Surrogate-model predictions

Within ML-r²SCAN+rVV10, PbTeSe2 (Pmn21) is found to have an electron band mass of 0.30 m_0.
Within ML-HSE06 on a learned potential's paths, K migration by the vacancy mechanism in KTe6O3NH2Cl2 (P-1) (charge: 1, path: the easiest) is found to have a diffusion barrier of 0.74 eV.
the HfSiO4–Ru3Ir interface was studied in ML-r2SCAN meta-GGA (remark: a learned potential made the glass; this method failed a lab check), where its effective work function equals 4.69 eV.
monolayer Bi2Se3 on Ru(0001) was studied in ML-r²SCAN+rVV10 with HSE06 band edges (remark: this method failed a lab check), where its n-type barrier height equals -0.78 eV.